Task: estimate the ML-r²SCAN result for Zr₃K₂SF₁₂ [R3̄m].
Answer: static k value 10.5

Task: estimate the ML-HSE result for CuMnSn2Se4 [Fmm2].
Answer: predicted band gap Eg 0.00 eV

Task: estimate the ML-r2SCAN+rVV10 result for MoNaCsS₄ [P2₁/m].
Answer: shear modulus 8.4 GPa

Q: What does ML-r²SCAN give for Ba3Cd7GeTe7Se5 [F-43m]?
A: The average linear thermal expansion coefficient at 300 K is 9.7 ×10⁻⁶ K⁻¹.

Q: What does ML-r2SCAN+rVV10 give for Sn₃Sc₁₉BaSbP₁₂(010) surface [Pmmm]?
A: The E_vac − EF is 3.40 eV.

Q: What does ML-r2SCAN+U give for MoCsF₄ [P2₁/c]?
A: The predicted band gap Eg is 4.04 eV.

Q: What does an ML model of a dielectric-dependent hybrid with spin–orbit coupling give for a Ca₀.₅Pb₀.₅Zr₀.₇₅Sn₀.₂₅O₃/SrₓPb₁₋ₓZrO₃ (x = 0.5) heterostructure, pseudomorphic on Sr₀.₅Pb₀.₅Zr₀.₂₅Ti₀.₇₅O₃(001) (remark: this method failed a lab check)?
A: The conduction band offset ΔEc (positive if lower in Ca₀.₅Pb₀.₅Zr₀.₇₅Sn₀.₂₅O₃) is -0.28 eV.

Q: What does ML-r2SCAN+rVV10 with HSE06 band edges give for monolayer PdSe2 on ZrSiTe (remark: this method failed a lab check)?
A: The electron barrier height is 1.24 eV.

Q: What does ML-r2SCAN+rVV10 with HSE06 band edges give for P4/nmm Bi₂OS₂(001) grown on I4/mmm Ca₂ZnN₂(001)?
A: The valence band offset ΔEv (positive if lower in Ca₂ZnN₂) is -1.10 eV.

Q: What does ML-r²SCAN give for Al₆NiGa [P4/mmm]?
A: The ΔHf is -0.12 eV atom⁻¹.

Task: estimate the ML-r²SCAN result for ZnPt₁₂Co₃ [P4/mmm].
Answer: shear modulus 90 GPa

Task: estimate the ML-r2SCAN+rVV10 result for PtRbCs₅Te₂ [Amm2].
Answer: incompressibility 14.3 GPa

Task: estimate the ML-r2SCAN+rVV10 result for amorphous La₀.₄₉Sc₀.₄₅Al₀.₀₆O₀.₉N₀.₄ (remark: a learned potential made the glass).
Answer: elastic modulus 97 GPa

Task: estimate the ML-HSE result for Pd₄Co₃Mn₂O₁₅ [Cmcm].
Answer: predicted band gap Eg 1.48 eV

Task: estimate the ML-r²SCAN result for Ba2SrPt4Sn3 [C2/m].
Answer: bare plasma frequency ωpl 3.17 eV

Task: estimate the ML-HSE06 with spin–orbit coupling result for a Si₁₋ₓGeₓ (x = 0.875)/GaAs heterostructure, pseudomorphic on GaAs(001) (remark: this method failed a lab check).
Answer: conduction band offset ΔEc (positive if lower in Si₀.₁₂₅Ge₀.₈₇₅) -0.02 eV